Estimated by a model fitted to DFT

crystal	method	remark	ideal work of separation [J/m^2]
CuMnAs(001) [P4/nmm]/TiO₂(110) [P4₂/mnm]	estimated r2SCAN+rVV10	this method failed a lab check: work of separation	1.3
LaYO₃(001) [Pnma]/InGaAs₂(112) [P-4m2] [zincblende (110)]	estimated r2SCAN+rVV10	-	1.3
InTe(111) [Fm-3m]/Ni₃C(01-12) [R-3c]	estimated r2SCAN+rVV10	-	2.5
Ni₂Si(100) [Pnma]/Bi₁₂GeO₂₀(100) [I23]	estimated r2SCAN+rVV10	this method failed a lab check: work of separation	1.2
Ti₂AlC(0001) [P6₃/mmc]/SrP(10-10) [P-62m]	estimated r2SCAN+rVV10	this method failed a lab check: work of separation	2.5
MgTe(11-20) [P6₃mc]/Bi₂TeO₆(010) [Cmce]	estimated r2SCAN+rVV10	-	1.4
Cr₃C(010) [Pnma]/Th(111) [Fm-3m]	estimated r2SCAN+rVV10	-	3.7
InSb(111)A [F-43m]/PbBr₂(001) [Pnma]	estimated r2SCAN+rVV10	-	0.4
Zr(10-10) [P6₃/mmc]/MgO(100) [Fm-3m]	estimated r2SCAN+rVV10	this method failed a lab check: work of separation	1.2
Fm-3m Al(100) on P63/mmc MoSe2(0001)	estimated r2SCAN+rVV10	this method failed a lab check: work of separation	0.4
Ti₃O(10-10) [P-31c]/SiO₂(001) [P4₁2₁2]	estimated r2SCAN+rVV10	this method failed a lab check: work of separation	3.4
Gd₂BiO₂(001) [I4/mmm]/BeO(10-10) [P6₃mc]	estimated r2SCAN+rVV10	this method failed a lab check: work of separation	1.6
TiB(001) [Pnma]/CoCr₂O₄(100) [Fd-3m]	estimated r2SCAN+rVV10	this method failed a lab check: work of separation	4.9
TmOI(001) [P4/nmm]/PtF₄(010) [Fdd2]	estimated r2SCAN+rVV10	-	0.2
NdGa₂(0001) [P6/mmm]/BaSiN₂(010) [Cmce]	estimated r2SCAN+rVV10	this method failed a lab check: work of separation	0.9
LiTl(100) [Pm-3m]/TlCl(100) [Pm-3m]	estimated r2SCAN+rVV10	this method failed a lab check: work of separation	0.5
SnO₂(110) [P4₂/mnm]/NdPdBi(110) [F-43m]	estimated r2SCAN+rVV10	-	1.9
HfRu(100) [Pm-3m]/Ni₃S₂(10-11) [R32]	estimated r2SCAN+rVV10	-	3.5
Sr₂In₂O₅(100) [Ima2]/BaSnO₃(110) [Pm-3m]	estimated r2SCAN+rVV10	-	2.1
Sc(0001) on MoB2(01−12) (rhombohedral MoB2 structure)	estimated r2SCAN+rVV10	this method has passed no lab check, and failed one on pairs that react	4.2
LaPd₃(100) [Pm-3m]/MnBi(10-10) [P6₃/mmc]	estimated r2SCAN+rVV10	-	2.4
Tl(0001) [P6₃/mmc]/CdTe(111)B [F-43m]	estimated r2SCAN+rVV10	this method failed a lab check: work of separation	0.6
NiAl(110) [Pm-3m]/Si₃Ge(112) [P-4m2] [diamond structure (110)]	estimated r2SCAN+rVV10	this method failed a lab check: work of separation	2.5
Hf₂S(0001) [P6₃/mmc]/MnPS₃(001) [C2/m]	estimated r2SCAN+rVV10	this method failed a lab check: work of separation	3.1